Read every value below as a machine-learned estimate of what the stated method would give, not as a calculation or measurement. Some random noise has been added.

Using ML-estimated r2SCAN+rVV10, we find that the relaxed work of adhesion for a film of Au(001) on MoB2(10-14) with 1.1e15 H atoms per square centimetre at the interface (remark: this method has passed no lab check, and failed one on pairs that react) is 1.06 J/m^2.
Using ML-estimated r2SCAN, we find that the work of separation (relaxed, with the impurity staying on whichever surface gives the lower energy) for Cu(111)/Zr-terminated ZrB2(0001) with S at 1/2 monolayer coverage between film and substrate (remark: not checked against measurements) is 1.1 J/m^2.
The relaxed work of separation (cost per unit area of detaching the film, with the impurity on the more favourable face) for Ag(001) deposited over an amount of Cr equivalent to 1.09 ML on tungsten carbide-structured TaN(10-10) (remark: not checked against measurements), according to ML-estimated r2SCAN, is about 2.6 J/m^2.
The short answer is that the ML-estimated r2SCAN+rVV10 interfacial work of separation for the Cr(110)/Ta2O5(111) interface after the addition of O impurities at 9.0e14 cm⁻² (remark: this method failed a lab check: a work of adhesion's change between two substrates) is about 1.1 J/m^2.
Turning to the interface between NiAl(110) and HfSi2(101) containing a sheet density of 1.3e15 C atoms per cm² (remark: not checked against measurements), the ML-estimated r2SCAN work of separation amounts to 1.9 J/m^2.
Based on ML-estimated r2SCAN+rVV10, the impurity-modified work of separation for TiAl(101) on tetragonal zirconia-structured HfO2(101) with an amount of B equivalent to 1/2 ML where the two meet (remark: this method failed a lab check: a work of adhesion's change between two substrates) is estimated at about 1.5 J/m^2.
Modelling CuPd(110) on tetragonal zirconia-structured HfO2(101) with a sheet density of 1.0e15 Cl atoms per cm² between them (remark: this method failed a lab check: a work of adhesion's change between two substrates) with ML-estimated r2SCAN+rVV10, one finds that the relaxed adhesion energy (work per area to split the interface, minimized over which surface keeps the impurity) is 0.7 J/m^2.
The ML-estimated r2SCAN+rVV10 value of the interfacial work of separation for In(101)/ScB2(10-11) with H at 9.6 atoms per nm² between film and substrate (remark: this method has passed no lab check, and failed one on pairs that react) is 0.42 J/m^2.
Using ML-estimated r2SCAN+rVV10, we find that the interfacial work of separation (both surfaces relaxed, impurity retained by the one that binds it more strongly) for the interface between Sb(0001) and W2C(111) containing B at a dose of 1.2e15 cm^-2 (remark: this method has passed no lab check, and failed one on pairs that react) is 0.6 J/m^2.
Within the ML-estimated r2SCAN approximation, the impurity-modified work of separation for the Ag(111)-on-YF3(001) interface carrying 8.0 atoms/nm² of C (remark: not checked against measurements) takes the value 0.22 J/m^2.
Q: What is the ML-estimated r2SCAN work of separation for K(110) on LaB6(111) with 10.7 atoms/nm² of P trapped beneath the film (remark: not checked against measurements)? A: 1.0 J/m^2.
The interfacial work of separation (both surfaces relaxed, impurity retained by the one that binds it more strongly) that ML-estimated r2SCAN+rVV10 assigns to an overlayer of Al(111) on N-terminated Ti3AlN(001) with C at a coverage of 0.62 ML at the buried interface (remark: this method has passed no lab check, and failed one on pairs that react) is 1.6 J/m^2.
The ML-estimated r2SCAN+rVV10 result for the relaxed film-substrate work of separation of NiAl(110)/Mo5Si3(101) with S at a coverage of 0.56 ML between film and substrate (remark: this method has passed no lab check, and failed one on pairs that react) is 1.7 J/m^2.
For the relaxed interfacial work of separation of a layer of RuAl(110) on a substrate of B-terminated ZrB2(0001) with O at an areal density of 11.5 nm^-2 sandwiched between them (remark: this method has passed no lab check, and failed one on pairs that react), ML-estimated r2SCAN+rVV10 yields 1.56 J/m^2.
The ML-estimated r2SCAN data give the relaxed adhesion energy (work per area to split the interface, minimized over which surface keeps the impurity) for K(110) on LaAlO3(11-20) with 6.6 atoms/nm² of C trapped beneath the film (remark: not checked against measurements) as 0.1 J/m^2.
